P63/mmc Os(0001) on Pbcn AlTaO4(010) by ML-r2SCAN+rVV10 with HSE06 band edges (remark: this method failed a lab check) => φ_Bn 1.26 eV
Ta(110)/GaGeTe(0001) by ML-r2SCAN+rVV10 with HSE06 band edges (remark: this method failed a lab check) => φ_Bn 0.56 eV
TiAl(001)/CdF2(110), coincidence cell 3 by ML-r2SCAN+rVV10 with HSE06 band edges (remark: this method failed a lab check) => φ_Bn -0.03 eV
Fm-3m LaH2(110) on I-42d AgGaS2(101) by ML-r2SCAN+rVV10 with HSE06 band edges (remark: this method failed a lab check) => φ_Bn 0.34 eV
Fm-3m Al(111) on C2/c Al2Ge2O7(11-1) by ML-r2SCAN+rVV10 with HSE06 band edges (remark: this method failed a lab check) => φ_Bn 0.90 eV
Au(111)/Gd3NbO7(111), coincidence cell 4 by ML-r2SCAN+rVV10 with HSE06 band edges (remark: this method failed a lab check; 4f levels left out) => φ_Bn 1.89 eV
PtGe2(110)/Cs2P3(001) by ML-r2SCAN+rVV10 with HSE06 band edges (remark: this method failed a lab check) => φ_Bn 1.34 eV
W5Si3(100)/SiC(110) [F-43m] by ML-r2SCAN+rVV10 with HSE06 band edges (remark: this method failed a lab check) => φ_Bn 0.56 eV
P63/mmc Lu(0001) on P21/c Ba2Bi2O5(100) by ML-r2SCAN+rVV10 with HSE06 band edges (remark: this method failed a lab check) => φ_Bn 0.56 eV
Cr5B3(112)/LiC(112) by ML-r2SCAN+rVV10 with HSE06 band edges (remark: this method failed a lab check) => φ_Bn 0.81 eV
I4/mmm Pt2Si(101) on Pnma SrRh2O4(001) by ML-r2SCAN+rVV10 with HSE06 band edges (remark: this method failed a lab check) => φ_Bn 1.44 eV
P63/mmc Ti3AlC2(0001) on P63mc AlN(10-10) by ML-r2SCAN+rVV10 with HSE06 band edges (remark: this method failed a lab check) => φ_Bn 2.37 eV